{"compound": "LaMg(110) on top of SrWO4(001)", "method": "ML-r²SCAN+rVV10", "remark": "this method failed a lab check", "work of interfacial separation [J/m²]": 1.18}
{"compound": "Na2MgSiTe4", "space_group": "C2", "method": "ML-r²SCAN+rVV10", "enthalpy of formation [eV atom⁻¹]": -0.72}